These notes report only estimates from a machine-learned model of what the named methods would give, not calculations or measurements. Some random noise has been added.

The ML-predicted HSE06 functional places the association energy (neutral defects, energy released on pairing) for a defect pair of interstitial Co and Cu-site Sc in cuprite red copper oxide at 1.01 eV.
For reference, the ML-predicted HSE06 pairing energy for neutral pair from neutral constituents (positive means attraction) for Sb on the In site complexed with a H interstitial in bixbyite In2O3 is -0.08 eV.
The E_bind (neutral pair from neutral constituents, positive means attraction) for the Sr(Zn)-Pd(Zn) complex in zinc selenide, according to ML-predicted HSE06, is 0.7 eV.
Here the pairing energy for neutral defects (isolated defects minus complex) for interstitial Pt next to interstitial Ru in Si2N2O (Cmc21) is given by ML-predicted HSE06 as 2.6 eV.
The ML-predicted HSE06 number for the association energy for neutral pair from neutral constituents (positive = bound) of interstitial Ag next to interstitial Ta in α-Al2O3 (R-3c) is about 0.60 eV.
The table lists the ML-predicted HSE06 binding energy (positive if bound) for neutral pair from neutral constituents for the Li_Ti-Pt_Ti complex in rutile (O2Ti) as 0.7 eV.
Based on ML-predicted HSE06, the complex binding energy (isolated defects minus complex) for neutral pair from neutral constituents for Zn on Ga's site next to interstitial vanadium in β-Ga2O3 (C2/m) is estimated at about 4.7 eV.
Modelling the V_Si–Ag_i center in hafnon (hafnium(IV) silicate) with ML-predicted HSE06, one finds that the binding energy (positive if they attract) (between neutral defects) is 8.6 eV.
The ML-predicted HSE06 functional places the association energy (energy released on pairing) for neutral defects for a gold–vacancy defect pair (Au_i–Va_Si) in zircon-type HfSiO4 at about 7.61 eV.
The binding energy of the complex (positive means attraction) for neutral defects obtained with ML-predicted HSE06 for an Y–P defect pair (Y_In–P_O) in cubic In2O3 is 0.1 eV.
